Surrogate-model predictions

At the ML-estimated r²SCAN+rVV10 level, hexagonal Pd₂Si (112̄1) on top of hexagonal LiPd (101̄1) shows a work of separation (WoS) of 2.9 J/m^2.

At the ML-estimated r²SCAN+rVV10 level, monoclinic TaSe₃ (001) on top of monoclinic HfTe₃ (001) shows a work of separation (WoS) of 0.3 J/m^2.